Properties predicted by machine learning for possibly hypothetical materials (not calculations)

When glassy Zn-Si-B-O (cation ratio Zn:Si:B = 38:33:29) is calculated with ML-r2SCAN+rVV10 (remark: a learned potential made the glass), the density is 3.23 g/cm³.

We ran ML-r²SCAN on a pair of C_Cr and Cr_C antisite defects in dicesium lithium hexacyanochromate(III) (Cs$_2$LiCr(CN)$_6$) [Fm-3m] (charge: 0) and found that its energy to exchange two nearby atoms is 5.50 eV.

We ran ML-HSE06 on K$_2$Sr(CO$_3$)$_2$(0001) [R-3] (from the bulk band edges) and found that its ionization potential is 5.36 eV.

When the 3C-SiC(110)/WB interface is calculated with ML-r2SCAN with HSE06 band edges (remark: this method failed a lab check), the electron barrier is 0.69 eV.

When Cu(100) on top of Mg$_2$Sn(111) is calculated with ML-r2SCAN+rVV10 with HSE06 band edges (remark: this method failed a lab check), the electron barrier is -0.07 eV.

When Na3Ge6W4F31 [P21/c] is calculated with ML-r2SCAN+U (remark: without LO-TO splitting), the highest zone-center phonon frequency is 644 cm⁻¹.

When TiSe(10-10) on top of BeSe(110) is calculated with ML-r2SCAN+rVV10 with HSE06 band edges (remark: this method failed a lab check), the electron barrier is 1.11 eV.

We ran ML-r2SCAN+rVV10 on Ba$_4$BiNS$_2$ [Cmcm] and found that its plasma frequency is 1.03 eV.

When C9H12N4O [P-1] is calculated with ML-r²SCAN, the hole mass is 8.0 m_e.

We ran ML-r²SCAN on ZnAl$_6$SiP$_8$ [Imm2] and found that its static dielectric constant is 10.0.

We ran ML-r²SCAN on BaCu2Se2 [Pnma] and found that its bulk modulus is 64 GPa.

When the BeTe(110)/Zr$_5$Ge$_3$ interface is calculated with ML-r²SCAN, the interface energy is 0.57 J/m².

When Fr$_2$VCl$_5$F [I4mm] is calculated with ML-r2SCAN+U+rVV10 (remark: without LO-TO splitting), the highest zone-center phonon frequency is 504 cm⁻¹.

When the NaI(110)/CdSnAs$_2$(110) interface is calculated with ML-r2SCAN+rVV10 (remark: this method failed a lab check), the work of separation is 0.47 J/m².

When $\mathrm{F_{O}}$ in As(HSeO$_3$)(SeO$_3$) [Cc] is calculated with ML-HSE06 (remark: further charges may be stable), the transition level above valence band (+1/0) is 2.73 eV.

When MgNi$_2$(110) [I4/mmm] is calculated with ML-r²SCAN, the work function is 4.08 eV.

When Hf5Ga3 on ZnS(001) is calculated with ML-r2SCAN with HSE06 band edges (remark: this method failed a lab check), the electron barrier is 0.98 eV.

When a crystalline Pd$_3$Hf electrode on a-Al$_2$O$_3$, interfacial oxygen 2 nm⁻² is calculated with ML-r²SCAN (remark: a learned potential made the glass), the unrelaxed work of separation is 2.99 J/m².

We ran ML-HSE06 on $\mathrm{O_{S}}$ in InSbS$_3$ [Pnma] (remark: further charges may be stable) and found that its transition level above valence band (0/-1) is 2.28 eV.

We ran ML-r2SCAN+rVV10 with HSE06 band edges on ML MoSSe (Se side down) contacted by HfTe$_2$ (remark: this method failed a lab check) and found that its electron barrier is 1.21 eV.

When the (0001) surface of strontium stannate (SrSnO$_3$) [R-3] is calculated with ML-r2SCAN+rVV10, the ionization potential is 3.72 eV.

We ran ML-r2SCAN+U and HSE06 on InPO$_3$ [P6$_3$/mmc] and found that its electronic permittivity is 3.54.

When ZrMn$_5$Nb$_3$Pd [P1] is calculated with ML-r²SCAN, the shear modulus is 70 GPa.

We ran ML-r²SCAN on glassy Y-Al-Hf-O (cation ratio Y:Al:Hf = 35:34:31) (remark: a learned potential made the glass) and found that its static dielectric constant is 15.7.